Estimates for ideal, clean interfaces

{"compound": "Si₂CN₄(100) [Aea2]/AgInO₂(011̄2) [R3̄m] junction", "method": "estimated r2SCAN+rVV10", "work of separation [J/m2]": 1.36}
{"compound": "Fm-3m CsH(110) on Fm-3m ZrO2(110)", "method": "estimated r2SCAN+rVV10", "work of separation [J/m2]": 1.1}
{"compound": "TiAl-terminated Ti₃AlN(001)/Au(001) interface", "method": "estimated r2SCAN+rVV10", "remark": "this method has passed no lab check, and failed one on pairs that react", "work of separation [J/m2]": 3.18}
{"compound": "Hf(0001) on VB(101) (CrB structure)", "method": "estimated r2SCAN+rVV10", "remark": "this method has passed no lab check, and failed one on pairs that react", "work of separation [J/m2]": 4.56}
{"compound": "Nb₃B₂(100) [P4/mbm]/Y₅Si₃(101̄0) [P6₃/mcm] junction", "method": "estimated r2SCAN+rVV10", "work of separation [J/m2]": 3.33}
{"compound": "Ba(110) on SrF2(110) (fluorite structure)", "method": "estimated r2SCAN+rVV10", "remark": "this method failed a lab check: a work of adhesion's change between two substrates", "work of separation [J/m2]": 0.46}
{"compound": "ScPt₃(100) [Pm3̄m]/ZnSiN₂(010) [Pna2₁] junction", "method": "estimated r2SCAN+rVV10", "remark": "this method failed a lab check: work of separation", "work of separation [J/m2]": 2.47}
{"compound": "Pnma NiGe(001) on Pnma SrCO3(100)", "method": "estimated r2SCAN+rVV10", "remark": "this method failed a lab check: work of separation", "work of separation [J/m2]": 0.64}
{"compound": "Pt(110) [Fm3̄m]/LiAlGe(110) [F4̄3m] junction", "method": "estimated r2SCAN+rVV10", "remark": "this method failed a lab check: work of separation", "work of separation [J/m2]": 3.94}
{"compound": "LaRu₂(111) [Fd3̄m]/C(111) [Fd3̄m] junction", "method": "estimated r2SCAN+rVV10", "remark": "this method failed a lab check: work of separation", "work of separation [J/m2]": 4.38}
{"compound": "WSi-terminated W₅Si₃(110)/Pt(001) interface", "method": "estimated r2SCAN+rVV10", "remark": "this method has passed no lab check, and failed one on pairs that react", "work of separation [J/m2]": 5.38}
{"compound": "NbSi₂(101̄0) [P6₂22]/PdGa(100) [P2₁3] junction", "method": "estimated r2SCAN+rVV10", "work of separation [J/m2]": 2.86}
{"compound": "NiMnSb(111) [F4̄3m]/YTaO₄(010) [P2/c] junction", "method": "estimated r2SCAN+rVV10", "remark": "this method failed a lab check: work of separation", "work of separation [J/m2]": 1.36}
{"compound": "I-4 Ti3Ge(101) on R-3m RbLuO2(0001)", "method": "estimated r2SCAN+rVV10", "remark": "this method failed a lab check: work of separation", "work of separation [J/m2]": 0.43}
{"compound": "InGaP₂(112) [P4̄m2] [zincblende (110)]/Ag₂SO₄(011) [Fddd] junction", "method": "estimated r2SCAN+rVV10", "work of separation [J/m2]": 1.29}
{"compound": "Rh(001) on Ta-ended TaN(10−11) (tungsten carbide structure)", "method": "estimated r2SCAN+rVV10", "remark": "this method has passed no lab check, and failed one on pairs that react", "work of separation [J/m2]": 5.37}
{"compound": "Cu₃Ge(100) [Pmmn]/MoSi₂(101) [I4/mmm] junction", "method": "estimated r2SCAN+rVV10", "work of separation [J/m2]": 2.74}
{"compound": "SrMg₂As₂(0001) [P3̄m1]/Mg₄Nb₂O₉(0001) [P3̄c1] junction", "method": "estimated r2SCAN+rVV10", "work of separation [J/m2]": 1.12}
{"compound": "Fm-3m Al(100) on Pm-3m YZn(100)", "method": "estimated r2SCAN+rVV10", "work of separation [J/m2]": 2.49}
{"compound": "Ti₂AlN(0001) [P6₃/mmc]/Rh₂P(111) [Fm3̄m] junction", "method": "estimated r2SCAN+rVV10", "work of separation [J/m2]": 4.53}
{"compound": "I4/m Ti4O5(100) on I41/amd Mo2N(001)", "method": "estimated r2SCAN+rVV10", "work of separation [J/m2]": 2.99}
{"compound": "ZnTiO₃(101̄4)/Pb(001) interface", "method": "estimated r2SCAN+rVV10", "remark": "this method failed a lab check: a work of adhesion's change between two substrates", "work of separation [J/m2]": 0.49}
{"compound": "BaAg₅(101̄0) [P6/mmm]/Zn₂SnO₄(010) [Imma] [spinel (110)] junction", "method": "estimated r2SCAN+rVV10", "remark": "this method failed a lab check: work of separation", "work of separation [J/m2]": 2.43}
{"compound": "AuSn(101̄1) [P6₃/mmc]/NiF₂(100) [P4₂/mnm] junction", "method": "estimated r2SCAN+rVV10", "remark": "this method failed a lab check: work of separation", "work of separation [J/m2]": 0.52}
{"compound": "Er(0001) [P6₃/mmc]/YNiSb(110) [F4̄3m] junction", "method": "estimated r2SCAN+rVV10", "remark": "this method failed a lab check: work of separation", "work of separation [J/m2]": 2.42}
{"compound": "YPtSb(110) [F4̄3m]/AgSbF₆(110) [Ia3̄] junction", "method": "estimated r2SCAN+rVV10", "work of separation [J/m2]": 2.29}
{"compound": "Fe(110) [Im3̄m]/GeF₂(101) [P2₁2₁2₁] junction", "method": "estimated r2SCAN+rVV10", "remark": "this method failed a lab check: work of separation", "work of separation [J/m2]": 1.48}
{"compound": "IrO₂(100) [P4₂/mnm]/Pd₁₆S₇(110) [I4̄3m] junction", "method": "estimated r2SCAN+rVV10", "work of separation [J/m2]": 2.41}
{"compound": "Fm-3m K2Pt(111) on P-6m2 InSe(0001)", "method": "estimated r2SCAN+rVV10", "work of separation [J/m2]": 0.3}
{"compound": "PdCoO₂(011̄2) [R3̄m]/Nb₆C₅(111̄) [C2/m] junction", "method": "estimated r2SCAN+rVV10", "work of separation [J/m2]": 2.95}
{"compound": "Ge(100) [Fd3̄m]/ScPtSb(100) [F4̄3m] junction", "method": "estimated r2SCAN+rVV10", "work of separation [J/m2]": 1.65}
{"compound": "NbC(100) [Fm3̄m]/VN(100) [Fm3̄m] junction", "method": "estimated r2SCAN+rVV10", "work of separation [J/m2]": 1.64}